tetragonal CuGaTe2(110) deposited on HfO2(011) [Pbca] by ML-r2SCAN+rVV10 with HSE06 band edges -> valence offset (film less substrate) 3.45 eV